| Compound | Space group | System | Method | Remark | Result |
|---|---|---|---|---|---|
| BaSi(PO₄)₂ | C2/m | - | ML-r2SCAN+U | - | enthalpy of formation -2.92 eV atom⁻¹ |
| Sr2SiSe4 | P21/m | - | ML-r2SCANh | without LO-TO splitting | top zone-centre optical mode 447 1/cm |
| 1T-PtTe₂(0001) grown on cubic MgSe(100) | - | - | ML-r2SCAN+rVV10 | this method failed a lab check | work of separation per unit area 0.34 J m-2 |
| MgSe₂O₅ | Pbcn | Hᵢ | ML-r2SCAN with HSE06 band edges | further charges may be stable | transition level ε(1+/0) measured from the VBM 2.48 eV |
| MgS | F4̄3m | O_S, in the growth that favours it most | ML-r2SCAN+rVV10 with HSE06 band edges | further charges may be stable | E_form (E_F at midgap) 1.17 eV |
| Mg2(SO4)S | P21/c | Mg migration by the vacancy mechanism, charge: 3, path: the easiest | ML-r2SCAN on a learned potential's paths | - | activation energy for migration 1.43 eV |
| junction between Cd₀.₃₇₅Hg₀.₆₂₅Te and MgTe₀.₇₅Se₀.₂₅, (001) orientation, at the in-plane lattice constant of Hg₀.₂₅Cd₀.₇₅Te | - | - | ML-HSE06 + SOC | this method failed a lab check | hole barrier from Hg₀.₆₂₅Cd₀.₃₇₅Te into MgSe₀.₂₅Te₀.₇₅ 0.93 eV |
| Ta(110) on SnO2(101) (rutile structure) | - | - | ML-r2SCAN+rVV10 with HSE06 band edges | - | Φ_Bn -0.31 eV |
| NiPt₃Zn₄ | I4/mmm | (211) surface plane | ML-DFT (PBEsol) | - | E_surf 1.82 J m-2 |
| Co₁₅Ti₄O₂₄ | I4/m | - | ML-r2SCAN+U and HSE06 | - | low-frequency dielectric constant 15.0 |
| Lu2TeMoWSe6 | Immm | - | ML-rev-vdW-DF2 | - | enthalpy of formation -0.91 eV atom⁻¹ |
| monolayer Bi2Se3 on Rh(111) | - | - | ML-r2SCAN+rVV10 with HSE06 band edges | this method failed a lab check | Φ_Bn -0.66 eV |
| amorphous Hf72Ni28 oxide | - | - | ML-DFT (r2SCAN) | a learned potential made the glass | DC dielectric constant 18.6 |
| BaSbNi₂ | Amm2 | - | ML-DFT (r2SCAN) | - | G-modulus 24.5 GPa |
| Yb₃Si₅/GaN(0001) | - | - | ML-r2SCAN with HSE06 band edges | this method failed a lab check | Φ_Bn 0.91 eV |
| CaRu₂Si₂ | I4/mmm | (001) surface plane | ML-RPBE | - | RPBE ΔE_ads(*S) -1.70 eV |